Estimated by a model fitted to DFT

We ran estimated r2SCAN+rVV10 on Cmcm BaPd(111) on Pnma HfSi(110) and found that its work of separation is 1.91 J/m².

We ran estimated r2SCAN+rVV10 on Pt3Sn(111) on HfO2(110) (polar orthorhombic hafnia structure) (remark: this method failed a lab check: a work of adhesion's change between two substrates) and found that its work of separation is 1.5 J/m².

When ZrNi3(0001) with an YRh2(111) overlayer is calculated with estimated r2SCAN+rVV10, the work of separation is 3.92 J/m².

When V2GaC(0001) with a Mo2C(010) overlayer is calculated with estimated r2SCAN+rVV10, the work of separation is 5.2 J/m².

We ran estimated r2SCAN+rVV10 on LaCuOSe(100) with a LiAlSi(100) overlayer and found that its work of separation is 1.46 J/m².

When Nd2O3(0001) with a Bi(0001) overlayer is calculated with estimated r2SCAN+rVV10 (remark: this method failed a lab check: work of separation), the work of separation is 0.32 J/m².

When R-3m Ba3P2O8(0001) on P63/mmc WSe2(0001) is calculated with estimated r2SCAN+rVV10, the work of separation is 0.34 J/m².

We ran estimated r2SCAN+rVV10 on Fm-3m Au(111) on P4/mmm MnPd(001) and found that its work of separation is 3.19 J/m².

When TlAlF4(001) with a Nb3Sn(110) overlayer is calculated with estimated r2SCAN+rVV10 (remark: this method failed a lab check: work of separation), the work of separation is 1.11 J/m².

When the Li(110)/CaZrO3(001) interface is calculated with estimated r2SCAN+rVV10 (remark: this method failed a lab check: a work of adhesion's change between two substrates), the work of separation is 1.12 J/m².

When Sb2S3(101) with an Ir2Si(010) overlayer is calculated with estimated r2SCAN+rVV10 (remark: this method failed a lab check: work of separation), the work of separation is 1.63 J/m².

We ran estimated r2SCAN+rVV10 on InSe(0001) (P6_3/mmc) with an AgScSe2(0001) overlayer and found that its work of separation is 0.56 J/m².